Surrogate-model predictions

Formula; Functional; Remark; Interfacial work of separation [J m-2]
rhombohedral Y₂C(0001)/cubic FeRh(100) interface; estimated r²SCAN+rVV10; -; 3.47
fluorite-type NiSi₂(110)/tetragonal ZnF₂(100) interface; estimated r²SCAN+rVV10; this method failed a lab check: work of separation; 0.37
orthorhombic Hf₃AlN(001)/orthorhombic SrSn(010) interface; estimated r²SCAN+rVV10; -; 1.31
rhombohedral GeSb₂Te₄(0001)/rhombohedral MgPdF₆(0001) interface; estimated r²SCAN+rVV10; -; 0.68
TiO₂(100) [P4₂/mnm]/orthorhombic K₂Se₃(110) interface; estimated r²SCAN+rVV10; -; 0.35
I4/mcm Ir3Si(001) on P-1 HfZrO4(001) [baddeleyite (001)]; estimated r²SCAN+rVV10; this method failed a lab check: work of separation; 1.87
fcc Cu(111)/trigonal Se(10-10) interface; estimated r²SCAN+rVV10; this method failed a lab check: work of separation; 1.36
Fm-3m Ir(100) on P-6m2 NbN(10-12); estimated r²SCAN+rVV10; -; 5.59
cubic GaAs(110)/tetragonal Cu₂S(101) interface; estimated r²SCAN+rVV10; -; 0.69
tetragonal Mo₂B(001)/hexagonal Zr₃Al₃C₅(0001) interface; estimated r²SCAN+rVV10; -; 3.43
Fd-3m LaNi2(111) on R-3m TlSbTe2(0001); estimated r²SCAN+rVV10; this method failed a lab check: work of separation; 1.72
Fm-3m SrCl2(111) on Pmmm KAuO2(010); estimated r²SCAN+rVV10; -; 0.14